Surrogate-model predictions

Y3Ge5(010) (Fdd2)/CaS(100) (Fm-3m) junction by estimated r2SCAN+rVV10 (remark: this method failed a lab check: work of separation) => interface separation energy 0.6 J/m2
Ta2N(0001) (P-31m)/Ti2GaN(0001) (P63/mmc) junction by estimated r2SCAN+rVV10 => interface separation energy 6.8 J/m2
WN(10-10) (P-6m2)/V2Se9(110) (C2/c) junction by estimated r2SCAN+rVV10 (remark: this method failed a lab check: work of separation) => interface separation energy 0.5 J/m2
Ga(111) (Cmce)/Zr2InN(0001) (P63/mmc) junction by estimated r2SCAN+rVV10 => interface separation energy 3.5 J/m2
YB6(110) (Pm-3m)/YGe(001) (Cmcm) junction by estimated r2SCAN+rVV10 => interface separation energy 2.6 J/m2
InP(110) (F-43m)/GeSe(100) (Pnma) junction by estimated r2SCAN+rVV10 => interface separation energy 0.4 J/m2
Cu2SnTe3(121) (Imm2)/ZrSi(001) (Cmcm) junction by estimated r2SCAN+rVV10 => interface separation energy 1.6 J/m2
Cu3Ge(001) (Pmmn)/NbP(001) (I41md) junction by estimated r2SCAN+rVV10 => interface separation energy 3.5 J/m2
Cu3Au(111) (Pm-3m)/ZrTe(10-10) (P-6m2) junction by estimated r2SCAN+rVV10 => interface separation energy 1.1 J/m2
Ga(001) (Cmce)/In(101) (I4/mmm) junction by estimated r2SCAN+rVV10 => interface separation energy 1.1 J/m2
Co2FeAl(100) (Fm-3m)/Co(110) (Fm-3m) junction by estimated r2SCAN+rVV10 => interface separation energy 4 J/m2
P63mc InN(11-20) on Fd-3m ZnGa2O4(100) by estimated r2SCAN+rVV10 => interface separation energy 2.7 J/m2
MgPd(100) (Pm-3m)/LaVO4(010) (P21/c) junction by estimated r2SCAN+rVV10 (remark: this method failed a lab check: work of separation) => interface separation energy 1.1 J/m2
P63/mmc NiSb(10-11) on P4/mmm MnPt(110) by estimated r2SCAN+rVV10 => interface separation energy 3 J/m2
LuRh2(111) (Fd-3m)/TcP3(100) (Pnma) junction by estimated r2SCAN+rVV10 (remark: this method failed a lab check: work of separation) => interface separation energy 3.5 J/m2
Mg(0001) in contact with Zr-terminated Zr2SnC(0001) (211 MAX structure) by estimated r2SCAN+rVV10 (remark: this method has passed no lab check, and failed one on pairs that react) => work of interfacial separation per unit area 2.4 J/m2